Neural-network predictions for materials that may not exist.

Ag₂As₂O₅F₂ (C2/c) by ML-r2SCAN+rVV10 => bulk modulus 45.2 GPa